{"compound": "amorphous silicon scandium oxynitride (Sc/(Si+Sc) = 0.26, N/(N+O) = 0.4)", "method": "ML-r²SCAN", "remark": "a learned potential made the glass", "formation energy [eV atom⁻¹]": -2.29}
{"compound": "amorphous silicon strontium oxynitride (Sr/(Si+Sr) = 0.26, N/(N+O) = 0.24)", "method": "ML-r²SCAN", "remark": "a learned potential made the glass", "formation energy [eV atom⁻¹]": -2.54}
{"compound": "amorphous Se₀.₇₇As₀.₁₇Sn₀.₀₆", "method": "ML-r²SCAN+D3", "remark": "a learned potential made the glass", "formation energy [eV atom⁻¹]": -0.01}
{"compound": "amorphous As₀.₄₈S₀.₄₈Se₀.₀₄", "method": "ML-r²SCAN+D3", "remark": "a learned potential made the glass", "formation energy [eV atom⁻¹]": -0.03}
{"compound": "amorphous Se₀.₇₉Si₀.₂₁", "method": "ML-r²SCAN+D3", "remark": "a learned potential made the glass", "formation energy [eV atom⁻¹]": -0.22}
{"compound": "amorphous Te-Ge-Ga (30 at.% Ge and 20 at.% Ga, balance Te)", "method": "ML-r²SCAN+D3", "remark": "a learned potential made the glass", "formation energy [eV atom⁻¹]": -0.08}
{"compound": "amorphous Zr₀.₇₁Y₀.₂₉O₁.₈₆", "method": "ML-r²SCAN", "remark": "a learned potential made the glass", "formation energy [eV atom⁻¹]": -3.23}
{"compound": "amorphous Si51Y49 oxynitride with 10% N", "method": "ML-r²SCAN", "remark": "a learned potential made the glass", "formation energy [eV atom⁻¹]": -3.17}
{"compound": "amorphous Te₀.₇₅Sb₀.₁₆Ge₀.₀₉", "method": "ML-r²SCAN+D3", "remark": "a learned potential made the glass", "formation energy [eV atom⁻¹]": 0.05}
{"compound": "amorphous Si₀.₅₉Ti₀.₃₂La₀.₀₉O₁.₉₆", "method": "ML-r²SCAN", "remark": "a learned potential made the glass", "formation energy [eV atom⁻¹]": -3.03}
{"compound": "amorphous silicon magnesium oxynitride (Mg/(Si+Mg) = 0.44, N/(N+O) = 0.4)", "method": "ML-r²SCAN", "remark": "a learned potential made the glass", "formation energy [eV atom⁻¹]": -2.14}
{"compound": "amorphous Ge47Sc25Sr23Ti5 oxynitride with 14% N", "method": "ML-r²SCAN", "remark": "a learned potential made the glass", "formation energy [eV atom⁻¹]": -2.55}
{"compound": "amorphous Si₀.₇Sc₀.₃O₁.₈₅", "method": "ML-r²SCAN", "remark": "a learned potential made the glass", "formation energy [eV atom⁻¹]": -3.11}
{"compound": "amorphous Si52La31Al17 oxide", "method": "ML-r²SCAN", "remark": "a learned potential made the glass", "formation energy [eV atom⁻¹]": -3.23}
{"compound": "amorphous Si₀.₄₁Sr₀.₃₃Sc₀.₁₅Mg₀.₁₁O₁.₄₈", "method": "ML-r²SCAN", "remark": "a learned potential made the glass", "formation energy [eV atom⁻¹]": -3.21}
{"compound": "amorphous Se-Sb (30 at.% Sb, balance Se)", "method": "ML-r²SCAN+D3", "remark": "a learned potential made the glass", "formation energy [eV atom⁻¹]": -0.10}